Approximate values from a learned model (not simulated directly).

[ML-r2SCAN+rVV10 with HSE06 band edges] PbO [Pbcm], F on O's site (remark: further charges may be stable): trap level Et − Ev (-/0) = 2.93 eV